Output of a DFT surrogate for materials that may not exist

## MgCd4TeS4 (I-4), (102) surface
ML-r²SCAN+rVV10 results
surface energy per unit area: 0.53 J/m^2

## AgCuS(010)/GaAs(110) heterojunction
ML-r²SCAN+rVV10 with HSE06 band edges results
band offset VBM(AgCuS) − VBM(GaAs): -0.16 eV

## trigonal H<sub>2</sub>O<sub>6</sub>PuV<sub>2</sub> (P-3m1, No. 164), neutral oxygen vacancy (Vac<sub>O</sub>), O-rich
ML-r²SCAN+rVV10 results
ΔE<sub>f</sub>: 4.59 eV

## non-crystalline As<sub>0.57</sub>Se<sub>0.28</sub>Ge<sub>0.15</sub>
ML-DFT-HSE06 results
remark: a learned potential made the glass
predicted electronic band gap ignoring tail states: 1.78 eV